* Sr<sub>2</sub>N (strontium subnitride) (R-3m): ML-r2SCAN+rVV10 elastic constant C<sub>33</sub> 50 GPa
* Cu1 O2 Pd1 (C2/m): ML-DFT (r2SCAN) elastic constant C<sub>33</sub> 257 GPa
* Ag2 Ge2 La1 Tm1 (P-3m1): ML-DFT (r2SCAN) elastic constant C<sub>33</sub> 96 GPa
* Pd4 Sc3 Ti1 (P4/mmm): ML-DFT (r2SCAN) elastic constant C<sub>33</sub> 168 GPa
* Ba11 Mg3 O30 Sr5 Ti4 (P-1): ML-DFT (r2SCAN) elastic constant C<sub>33</sub> 163 GPa
* Ra7LaCu12P16 (P4mm): ML-DFT (r2SCAN) elastic constant C<sub>33</sub> 108 GPa
* InCrF6 (R-3): ML-r2SCAN+U elastic constant C<sub>33</sub> 100 GPa
* Ca1 Cr2 O8 Sr1 (P-3m1): ML-DFT (r2SCAN) elastic constant C<sub>33</sub> 95 GPa
* Ag2 Pd9 Sc1 (P4/mmm): ML-DFT (r2SCAN) elastic constant C<sub>33</sub> 193 GPa
* ordered Cd<sub>0.5</sub>Zn<sub>0.5</sub>S (Pmc2<sub>1</sub>): ML-DFT (r2SCAN) elastic constant C<sub>33</sub> 115 GPa
* Al1 Ni6 W1 (P4/mmm): ML-DFT (r2SCAN) elastic constant C<sub>33</sub> 319 GPa
* MnAlSi3 (P-1): ML-r2SCAN+U elastic constant C<sub>33</sub> 253 GPa
* CoIr2Ga4 (R-3m): ML-DFT (r2SCAN) elastic constant C<sub>33</sub> 275 GPa
* Mn5Cd2Ga3Ir (Cmmm): ML-DFT (r2SCAN) elastic constant C<sub>33</sub> 134 GPa
* N5 Ta1 Ti4 (P6<sub>3</sub>/mmc): ML-DFT (r2SCAN) elastic constant C<sub>33</sub> 556 GPa
* Al4 Ru5 Zn1 (P4/mmm): ML-DFT (r2SCAN) elastic constant C<sub>33</sub> 333 GPa